Source of all values: a machine-learned model estimating the named method's output, not calculations or measurements. Some random noise has been added.

For an interstitial Cu atom sitting between the Ta film and the Ge(001) surface (remark: an idealized interface), the bulk-to-interface segregation energy expected from ML-estimated DFT (r2SCAN) is -1.3 eV.
For a vacancy of Ti next to Hf on Ti's site in rutile TiO2 (P42/mnm), the binding energy E$_{b}$ for neutral pair from neutral constituents (positive = bound) expected from ML-estimated hybrid DFT (HSE06) is 0.11 eV.
For one B atom in an interstitial position at the PrYO3/Ge(001) interface (remark: an idealized interface; a learned potential made the glass), we find the ML-estimated DFT (r2SCAN) dopant segregation energy (positive if the dopant prefers the semiconductor interior to every interface site) to be -3.2 eV.
ML-estimated hybrid DFT (HSE06) | a boron–silicon defect pair (B_i–Si_Ga) in InGaZnO4 (indium gallium zinc oxide) (#10, ordered alloy structure) | E_bind for neutral defects (energy cost of separating the pair) | -0.9 eV
The bulk-to-interface transfer energy (dopant energy at the best interface site minus that in the semiconductor) that ML-estimated DFT (r2SCAN) assigns to substitutional P on the Si site at the junction of VSi2 (CrSi2 type) and SiGe(001) (remark: an idealized interface) is about -1.49 eV.
System: an extra C atom between lattice sites at the SiGe(001) face beneath a layer of Zr5Ge3 (remark: an idealized interface); functional: ML-estimated DFT (r2SCAN); segregation energy per dopant atom: -1.7 eV.
Modelling one S atom in place of a host Ge atom at the interface of Ge(110) with an overlayer of Ta (remark: an idealized interface) with ML-estimated DFT (r2SCAN), one finds that the interface segregation energy (referenced to the dopant inside the semiconductor, negative if the best interface site attracts it) is about -3.5 eV.
As for a substitutional F impurity at the O site paired with a Li interstitial defect in θ-Al2O3, the E_bind (neutral defects, energy released on pairing) with ML-estimated hybrid DFT (HSE06) comes out at 0.1 eV.
The ML-estimated DFT (r2SCAN) prediction for the interfacial dopant segregation energy of the C interstitial at the junction of Y2O3 and SiGe(001) (remark: an idealized interface; a learned potential made the glass) is -2.38 eV.
As for the 1NN complex of one Br atom in place of a host S atom with Mg at a site normally held by Mo in single-layer MoS2 (remark: all defects neutral), the defect-pair binding energy with ML-estimated hybrid DFT (HSE06) comes out at 2.7 eV.
Q: What is the ML-estimated hybrid DFT (HSE06) capture energy (drop in energy on adding one neutral interstitial to the neutral cluster) for a single Na interstitial bound to a monovacancy with one Mg substituted in its first shell in Ge? A: 1.8 eV.
